Source of all values: a machine-learned model estimating the named method's output, not calculations or measurements. Some random noise has been added.

If estimated r2SCAN is used for an interstitial Mo atom at the Ni3Ge/Si(110) interface (remark: an idealized interface), the resulting interface segregation energy (lowest-energy interface site minus semiconductor bulk site) is -2.4 eV.
If estimated HSE06 is used for a single C atom replacing O immediately neighbouring one Sc atom in place of a host Al atom in α-Al2O3 (remark: all defects neutral), the resulting defect-pair binding energy is -0.3 eV.
For ZrO2(-111) (baddeleyite structure) coated with Ru(0001), with C at a dose of 4.5e14 cm^-2 at the boundary (remark: not checked against measurements), the estimated r2SCAN relaxed interfacial work of separation is 1.0 J/m2.
Going by estimated HSE06, the interstitial binding energy (relative to the existing neutral cluster and a distant neutral interstitial, positive if bound) for the vacancy-centred Se3V cluster in Ge (Fd-3m) after capturing the Pd interstitial should be about 1.39 eV.
According to estimated r2SCAN, the relaxed work of adhesion for CuAu(101) bonded to WO3(001) (monoclinic tungsten trioxide structure) with C at a coverage of 1/3 ML in between (remark: not checked against measurements) equals about 0.0 J/m2.
Within estimated r2SCAN, the bulk-to-interface segregation energy for N on a host lattice site at an interface site in the ScIn3 (relaxed from COD 1539387)/Si(001) stack (remark: an idealized interface) comes to -3.2 eV.
Question: For Pb(111) on V-ended V2AlC(0001) (211 MAX structure) with an amount of Zr equivalent to 1/4 ML where the two meet (remark: not checked against measurements), what is the work of separation (relaxed separated slabs minus the joined interface, per unit area, with the impurity on its preferred side) in estimated r2SCAN? Answer: 2.44 J/m².
For reference, the estimated HSE06 complex binding energy (sum of the two neutral formation energies minus that of the neutral pair) for As on the O sublattice directly beside Sb at a site normally held by O in quartz-type GeO2 is 0.9 eV.
Estimated r2SCAN predicts the dopant segregation energy (positive if the dopant prefers the semiconductor interior to every interface site) for the VIr3/Ge(001) interface with one Mo atom in an interstitial position (remark: an idealized interface) to be about -2.6 eV.
The estimated r2SCAN functional places the segregation energy (negative when the best interface site is more stable than a site inside the semiconductor) for Al at an interstitial site sitting between the CaGe film and the Ge(110) surface (remark: an idealized interface) at -0.93 eV.
Entry for Ca on Si(111) with the N_Si substitutional defect at the interface (remark: an idealized interface): estimated r2SCAN interface segregation energy = -1.24 eV.
For the first-neighbour pair formed by a single C interstitial and Co substituting for Si in SiGe, ordered as zinc blende (the real alloy is random) (remark: all defects neutral), estimated HSE06 gives the defect-defect binding energy as 1.8 eV.
The estimated HSE06 functional places the trapping energy (energy released when the neutral cluster binds one more neutral interstitial) for the complex formed when the Zr interstitial joins the Be4V complex in germanium at about 2.24 eV.
